Output of a DFT surrogate for known or invented materials

Calculations on Sr4Lu6O13 (I-4) with ML-DFT-r2SCAN yield an optical dielectric constant of 3.74.
Calculations on As1 O4 Sn1 (P2_1/c) with ML-DFT-HSE06 yield an optical dielectric constant of 3.65.
With ML-DFT-r2SCAN, we obtain for zirconium(IV) nitride (P6_3/m) a r2SCAN electronic dielectric constant of 8.0.
With ML-DFT-r2SCAN, we obtain for Ag3 Ca1 Hg1 O5 Y1 (P-1) a r2SCAN electronic dielectric constant of 5.27.
With ML-DFT-HSE06, we obtain for Ca3V3N7 (P2/c) an optical dielectric constant of 6.61.
Calculations on strontium molybdate (P-1) with ML-r²SCANh yield an optical dielectric constant of 3.12.
Calculations on Ga4 O9 P2 (Pbam) with ML-DFT-HSE06 yield an optical dielectric constant of 3.19.
Calculations on CaScMo2O8 (I-4) with ML-DFT-HSE06 yield an optical dielectric constant of 4.58.
With ML-DFT-HSE06, we obtain for magnesium scandium selenide (I-42d) an optical dielectric constant of 7.77.
Calculations on ZnAl2SnO6 (R3) with ML-r²SCAN and r²SCAN+rVV10 yield an optical dielectric constant of 3.65.
With ML-DFT-r2SCAN, we obtain for Au3 Cs4 Fe3 O19 Te4 (P-1) an optical dielectric constant of 4.01.
With ML-r²SCAN and r²SCAN+rVV10, we obtain for Al1 In1 S1 Si1 (R3m) an optical dielectric constant of 9.1.
With ML-DFT-HSE06, we obtain for Fe2Te3O8 (C2/c) an optical dielectric constant of 4.04.
Calculations on Sr6LaAl(BO3)6 (R-3) with ML-r²SCANh yield an optical dielectric constant of 2.98.
With ML-DFT-r2SCAN, we obtain for rubidium platinum sulfide (RbPt2S3) (R-3m) an optical dielectric constant of 7.10.
With ML-DFT-r2SCAN, we obtain for zinc aluminum hafnium nitride (ZnAl2HfN4) (Pc) a r2SCAN electronic dielectric constant of 5.21.
With ML-DFT-r2SCAN, we obtain for cesium iodate (Pmn2_1) a r2SCAN electronic dielectric constant of 3.19.
Calculations on H5 O10 Tl3 Y2 (Pm) with ML-DFT-r2SCAN yield a r2SCAN electronic dielectric constant of 4.59.
Calculations on Ge1 S2 Se4 Sn2 (Pm) with ML-r²SCAN and r²SCAN+rVV10 yield an optical dielectric constant of 7.36.
With ML-DFT-r2SCAN, we obtain for As1 Ga1 S2 Se3 W2 (P-3) an optical dielectric constant of 11.1.
With ML-r²SCAN and HSE06, we obtain for In1 Pb4 S11 Th2 Y1 (I-42d) an optical dielectric constant of 7.94.
With ML-DFT-HSE06, we obtain for Bi1 Cr4 Mg2 Nb1 O16 Te2 (C2/c) an optical dielectric constant of 4.77.
With ML-DFT-HSE06, we obtain for BaRaCaMgTe4O12 (P21) an optical dielectric constant of 3.34.
With ML-DFT-HSE06, we obtain for actinium yttrium gallium oxide (Ac6YGaO12) (R-3) an optical dielectric constant of 3.79.
Calculations on At1 Bi1 Ni1 O6 (P-31c) with ML-DFT-HSE06 yield an optical dielectric constant of 6.45.
With ML-DFT-r2SCAN, we obtain for Cl1 O12 P3 Sr5 (P1) an optical dielectric constant of 2.78.
With ML-DFT-r2SCAN, we obtain for C12H14N4O6 (P-1) a r2SCAN electronic dielectric constant of 2.90.
With ML-r²SCAN and r²SCAN+rVV10, we obtain for Al1 H8 K1 N4 (I4_1/amd) an optical dielectric constant of 2.50.
With ML-r²SCANh, we obtain for Tl3Si4Ir4IO19 (P63/m) an optical dielectric constant of 5.47.
Calculations on Cd1 P4 Ra1 Si2 (I-4) with ML-DFT-r2SCAN yield a r2SCAN electronic dielectric constant of 9.5.
Calculations on As1 Cs1 Eu1 Se3 (P2_1/c) with ML-DFT-r2SCAN yield a r2SCAN electronic dielectric constant of 6.03.
With ML-DFT-r2SCAN, we obtain for potassium gallium fluoride (KGaF3) (P4/nmm) a r2SCAN electronic dielectric constant of 2.37.